1. TiN(001) on CaTiO3(100) (orthorhombic perovskite structure): ML-r2SCAN+rVV10 (remark: this method failed a lab check) work of separation 1.4 J/m²
2. Pb (001) on top of Li$_{2}$SiO$_{3}$ (100) (lithium metasilicate type): ML-r2SCAN+rVV10 (remark: this method failed a lab check) work of separation 0.3 J/m²
3. Zr (0001) on top of Cu$_{2}$O (111) (cuprite type): ML-r2SCAN+rVV10 (remark: this method failed a lab check) work of separation 4.5 J/m²
4. Li(110) on Sr-ended SrHfO3(101) (orthorhombic perovskite structure): ML-r2SCAN+rVV10 (remark: this method failed a lab check) work of separation 1.0 J/m²
5. Ta (110) on top of ThO$_{2}$ (111) (fluorite type): ML-r2SCAN+rVV10 (remark: this method failed a lab check) work of separation 1.6 J/m²
6. Sn (100) on top of Mg-terminated MgB$_{2}$ (0001) (aluminium diboride type): ML-r2SCAN+rVV10 (remark: this method failed a lab check) work of separation 1.7 J/m²
7. Au (001) on top of Mo$_{5}$Si$_{3}$ (101) (W5Si3 type): ML-r2SCAN+rVV10 (remark: this method failed a lab check) work of separation 3.0 J/m²
8. In(101) on Li2CO3(001) (zabuyelite structure): ML-r2SCAN+rVV10 (remark: this method failed a lab check) work of separation 0.3 J/m²
9. Ru(0001) on MgSiN2(100) (β-NaFeO2 structure): ML-r2SCAN+rVV10 (remark: this method failed a lab check) work of separation 2.6 J/m²
10. TiAl (101) on top of SrO-terminated SrTiO$_{3}$ (001) (cubic perovskite type): ML-r2SCAN+rVV10 (remark: this method failed a lab check) work of separation 1.2 J/m²
11. Ni (001) on top of YB$_{6}$ (111) (calcium hexaboride type): ML-r2SCAN+rVV10 (remark: this method failed a lab check) work of separation 3.3 J/m²
12. Al3Sc(111) on SnO(001) (litharge structure): ML-r2SCAN+rVV10 (remark: this method failed a lab check) work of separation 0.8 J/m²
13. Hf (0001) on top of Si$_{3}$N$_{4}$ (10−10) (β-silicon nitride structure): ML-r2SCAN+rVV10 (remark: this method failed a lab check) work of separation 3.9 J/m²
14. V (110) on top of SnO2-terminated BaSnO$_{3}$ (001) (cubic perovskite type): ML-r2SCAN+rVV10 (remark: this method failed a lab check) work of separation 3.6 J/m²
15. Pt (111) on top of YAlO$_{3}$ (010) (orthorhombic perovskite type): ML-r2SCAN+rVV10 (remark: this method failed a lab check) work of separation 1.9 J/m²
16. W (110) on top of ScN (001) (rock salt type): ML-r2SCAN+rVV10 (remark: this method failed a lab check) work of separation 2.3 J/m²
17. Ba (110) on top of VSi$_{2}$ (0001) (C40 type): ML-r2SCAN+rVV10 (remark: this method failed a lab check) work of separation 1.7 J/m²
18. Ga (010) on top of ZrO2-terminated BaZrO$_{3}$ (001) (cubic perovskite type): ML-r2SCAN+rVV10 (remark: this method failed a lab check) work of separation 0.9 J/m²
19. Cd(0001) on Hf-ended SrHfO3(010) (orthorhombic perovskite structure): ML-r2SCAN+rVV10 (remark: this method failed a lab check) work of separation 0.7 J/m²
20. Sc (0001) on top of Al-terminated AlB$_{2}$ (0001) (aluminium diboride type): ML-r2SCAN+rVV10 (remark: this method failed a lab check) work of separation 4.0 J/m²
21. Ca (001) on top of VN (110) (rock salt type): ML-r2SCAN+rVV10 (remark: this method failed a lab check) work of separation 2.5 J/m²
22. Al (001) on top of N-terminated Ta$_{2}$N (−12−11) (ε-Fe2N type): ML-r2SCAN+rVV10 (remark: this method failed a lab check) work of separation 2.8 J/m²
23. Hf (0001) on top of Mg$_{2}$SiO$_{4}$ (100) (olivine type): ML-r2SCAN+rVV10 (remark: this method failed a lab check) work of separation 1.4 J/m²
24. Sb (0001) on top of NbSi$_{2}$ (11−21) (C40 type): ML-r2SCAN+rVV10 (remark: this method failed a lab check) work of separation 1.1 J/m²
25. Nb(110) on NbN(001) (rock salt structure): ML-r2SCAN+rVV10 (remark: this method failed a lab check) work of separation 3.2 J/m²
26. Fe (110) on top of NiSi (011) (MnP type): ML-r2SCAN+rVV10 (remark: this method failed a lab check) work of separation 3.8 J/m²
27. Rh(001) on Zr-ended ZrB2(0001) (aluminium diboride structure): ML-r2SCAN+rVV10 (remark: this method failed a lab check) work of separation 6.1 J/m²
28. TiAl (101) on top of B$_{2}$O$_{3}$ (01−11) (trigonal boria type): ML-r2SCAN+rVV10 (remark: this method failed a lab check) work of separation 0.6 J/m²
29. TiAl (101) on top of Co-terminated CoSi (111) (FeSi type): ML-r2SCAN+rVV10 (remark: this method failed a lab check) work of separation 3.7 J/m²
30. CuPd (110) on top of Ti-terminated Ti$_{3}$AlC$_{2}$ (0001) (312 MAX type): ML-r2SCAN+rVV10 (remark: this method failed a lab check) work of separation 4.9 J/m²
31. Ru (0001) on top of B-terminated Mo$_{2}$B (001) (CuAl2 type): ML-r2SCAN+rVV10 (remark: this method failed a lab check) work of separation 5.2 J/m²
32. Au (111) on top of TiSi$_{2}$ (010) (C54 structure): ML-r2SCAN+rVV10 (remark: this method failed a lab check) work of separation 2.6 J/m²